Predictions of a model fitted to DFT for materials that may not exist (not first-principles results).

When BaZn(SeO4)2 (R-3) is calculated with ML-r2SCAN+U, the mean electron effective mass is 0.48 m_e.

When a (010) slab of Ba6Zr6SnO20 (Pm) (from the bulk band edges) is calculated with ML-r2SCAN meta-GGA, the ionization energy is 5.82 eV.

When CsZr4O7N (Cm) is calculated with ML-HSE06 hybrid DFT, the estimated band gap is 4.67 eV.

When a Ba0.5Sr0.5TiO3/Y0.5Bi0.5ScO3 heterostructure, strained to LaScO3 (001) is calculated with an ML model of a dielectric-dependent hybrid with spin–orbit coupling (remark: this method failed a lab check), the electron barrier from the first layer into the second is 1.46 eV.

We ran ML-HSE06 with spin–orbit coupling on a ZnMgS (Zn fraction 0.625)/InAlAs (In fraction 0.0625) heterostructure, strained to InSb (001) (remark: this method failed a lab check) and found that its electron barrier from the first layer into the second is 0.05 eV.

When a (100) slab of Ir4InON4 (C2/m) is calculated with ML-r2SCAN+rVV10, the work function is 4.77 eV.

We ran ML-r2SCAN meta-GGA on KGaP4O12 (C2/m) and found that its hole mass is 7.5 m_e.

When Pm-3m YPt3(111) on I-42m Cu2ZnGeSe4(001) is calculated with ML-r2SCAN+rVV10 (remark: this method failed a lab check), the work of separation is 1.63 J/m².

We ran ML-r2SCAN+rVV10 on Ge2TeS3 (P3m1) and found that its estimated band gap is 0.00 eV.

We ran ML-r2SCAN+rVV10 with HSE06 band edges on the point defect Pd_Mg in MgCdTe2 (Pmn21) (optimal growth conditions for forming the defect) (remark: further charges may be stable) and found that its formation energy with Fermi level in mid gap is 1.33 eV.

When a (211) slab of MnCo10B3 (Fm-3m) is calculated with ML-GGA-PBEsol, the work function is 4.74 eV.

We ran ML-r2SCAN meta-GGA on TiRe/Si(111), with Au segregated at the interface and found that its interface energy is 0.27 J/m².

When Ga2SiN3 (P21/c) is calculated with ML-r2SCAN meta-GGA, the estimated band gap is 2.67 eV.

When a (010) slab of NiSb3O6 (P-1) (from the bulk band edges) is calculated with ML-r2SCAN+U, the ionization energy is 5.64 eV.

We ran ML-r2SCAN meta-GGA on ReSi/InP(001) and found that its interface energy is 1.39 J/m².

We ran ML-r2SCAN meta-GGA on Ti6N (C2/m) and found that its phonon-limited resistivity at 300 K is 91 μΩ cm.